Estimates for ideal, clean interfaces

Formula & Method & Remark & Interfacial work of separation [J m-2] \\
\hline
I41/amd Mo2N(001) on Cmc21 BaZnF4(010) & surrogate r²SCAN+rVV10 & this method failed a lab check: work of separation & 0.8 \\
SiS2(010) on top of Si(110) & surrogate r²SCAN+rVV10 & - & 0.21 \\
CrO2(110) on top of Ba3P4(110) & surrogate r²SCAN+rVV10 & this method failed a lab check: work of separation & 1.59 \\
CuInSe2(101) on top of BiOBr(001) & surrogate r²SCAN+rVV10 & - & 0.15 \\
WS2(0001) on top of Ba3P2O8(01-15) & surrogate r²SCAN+rVV10 & - & 0.35 \\
Pm-3m TmTl(110) on P4/mbm Mo3B2(100) & surrogate r²SCAN+rVV10 & - & 3.18 \\
Pt3Sn(111) deposited on Pd2Si(0001) & surrogate r²SCAN+rVV10 & this method has passed no lab check, and failed one on pairs that react & 2.89 \\
Cu3Au(110) on top of TiIr3(100) & surrogate r²SCAN+rVV10 & - & 4.35 \\
I41md NbP(101) on Cmc21 BaMgF4(010) & surrogate r²SCAN+rVV10 & this method failed a lab check: work of separation & 0.55 \\
Fm-3m Co2MnSn(110) on Pnma AlO2H(100) & surrogate r²SCAN+rVV10 & this method failed a lab check: work of separation & 0.69 \\
Ti(0001) on top of TaRu(101) & surrogate r²SCAN+rVV10 & - & 4.67 \\
Pd2B(010) on top of fcc Co(111) & surrogate r²SCAN+rVV10 & - & 3.22 \\
Rh(001) deposited on LiGaO2(100) & surrogate r²SCAN+rVV10 & this method failed a lab check: a work of adhesion's change between two substrates & 2.36 \\
NbTe2(20-1) on top of Bi2Te2S(0001) & surrogate r²SCAN+rVV10 & this method failed a lab check: work of separation & 0.28 \\
RuAl(110) deposited on ZnTiO3(10−14) & surrogate r²SCAN+rVV10 & this method failed a lab check: a work of adhesion's change between two substrates & 1.69 \\
NbP(001) on top of Cu15Si4(100) & surrogate r²SCAN+rVV10 & - & 3.85 \\
Pm-3n V3Ge(111) on Fm-3m Li2O(111) & surrogate r²SCAN+rVV10 & this method failed a lab check: work of separation & 1.7 \\
R-3 Pd20Te7(11-20) on C2/m Lu2Si2O7(110) & surrogate r²SCAN+rVV10 & this method failed a lab check: work of separation & 0.78 \\
I4/mcm Nb5Si3(101) on Pnnm RuP2(001) & surrogate r²SCAN+rVV10 & this method failed a lab check: work of separation & 4.07 \\
P-31c Ti3O(0001) on I4/mmm TaNi2(110) & surrogate r²SCAN+rVV10 & - & 4.74 \\
TiH2(112) on top of KO(010) & surrogate r²SCAN+rVV10 & this method failed a lab check: work of separation & 1.73 \\
Sc(0001) on Si-ended Mo5Si3(110) (W5Si3 structure) & surrogate r²SCAN+rVV10 & this method has passed no lab check, and failed one on pairs that react & 3.59 \\
CoGe2(111) on top of PtSb(10-10) & surrogate r²SCAN+rVV10 & - & 1.43 \\
V2GaC(0001) on top of YPt3(111) & surrogate r²SCAN+rVV10 & - & 5.07 \\